Machine-learning estimates for possibly hypothetical materials (not simulated directly):

Compound & Space group & Theory & Estimated least direct gap slope with log volume [eV] \\
\hline
InSn$_2$Cl$_5$ & I4/mcm, tetragonal & ML-r²SCAN+rVV10 & 1.93 \\
K8Rb6Li4S9 & P3121 & ML-r²SCAN & -3.26 \\
C$_7$H$_{15}$NaO$_7$Ge & P2$_1$, monoclinic & ML-r²SCAN+rVV10 & -1.23 \\
Ca3Sc2Si4O14 & C2/c & ML-r²SCAN+U & -3.67 \\
PaAuIn$_2$S$_4$ & I$\bar{4}$, tetragonal & ML-r²SCAN & 1.46 \\
K$_5$In$_2$SbTe$_4$S$_4$ & Pmc2$_1$, orthorhombic & ML-r²SCAN+rVV10 & 0.26 \\
Ti$_2$H$_8$Ga$_2$Cl$_8$O$_8$ & C2/c, monoclinic & ML-r²SCAN+rVV10 & 0.45 \\
Ba$_3$Ge$_3$Au$_2$Se$_8$S & P1, triclinic & ML-r²SCAN+rVV10 & 2.70 \\